Compound; Space group; System; Functional; Remark; Result
GaPSb (12.5% Sb)/GaAsP (18.75% P) heterojunction grown on AlAs0.25P0.75(001); -; -; ML-HSE06 + SOC; this method failed a lab check; CBO (GaAs0.8125P0.1875 − GaP0.875Sb0.125) 0.0 eV
CsGeSn2Te2; #164; -; ML-r²SCAN+rVV10; -; heat of formation -0.4 eV per atom
amorphous SiO2-Sc2O3-MgO (molar ratio 59.4:14.3:26.3); -; -; ML-r2SCAN; a learned potential made the glass; predicted bandgap with tail states 4.3 eV
interface between Sb (0001) and N-terminated Ti3AlN (001) (antiperovskite type); -; -; ML-r²SCAN+rVV10; this method failed a lab check; interface separation energy 1.0 J/m^2
Ca2Na2O7Si2; #40; -; ML-r2SCAN; without LO-TO splitting; ω_max(Γ) 1026 1/cm
CdMgSe (6.25% Cd)/AlGaSb (87.5% Al) heterojunction grown on InAs(001); -; -; ML-HSE06 + SOC; this method failed a lab check; CBO (Al0.875Ga0.125Sb − Cd0.0625Mg0.9375Se) 0.4 eV
interface between Pt (001) and Mo2B (101) (CuAl2 type); -; -; ML-r²SCAN+rVV10; this method failed a lab check; interface separation energy 5.3 J/m^2
F15Gd2K2Li2Sr2; #1; -; ML-r2SCAN; -; predicted E_gap 0.1 eV
antimony (Sb); #64; germanium dissolved at low concentration; ML-r²SCAN+rVV10; -; enthalpy of dissolution of the solute from its elemental form 0.3 eV
Lu5Si3 contact on Si (110), with P segregated at the interface; -; -; ML-r²SCAN with HSE06 band edges; this method failed a lab check; n-type barrier height 0.3 eV
La14Mn5Zn7O36; P212121; -; ML-PBEsol+U; -; static dielectric constant κ 26
amorphous H0.6Si0.4 (ρ = 1.720 g/cm³); -; -; ML-r²SCAN+rVV10; a learned potential made the glass; energy of formation ΔEf 0.1 eV per atom
Ti2CCl2 contact to single-layer GeSe; -; -; ML-r²SCAN+rVV10 with HSE06 band edges; this method failed a lab check; n-type barrier height 1.4 eV
KFeTe2O8; R32; -; ML-r2SCAN; -; predicted E_gap 1.8 eV
amorphous Te45As30Ge25; -; -; ML-r²SCAN with HSE06's shift; "a learned potential made the glass; this method failed a lab check"; predicted optical gap E_opt from Tauc extrapolation 0.6 eV
Mn2Si; #164; -; ML-r2SCAN; -; direction-averaged coefficient of linear thermal expansion (CLTE) at 300 K 14 ×10⁻⁶ K⁻¹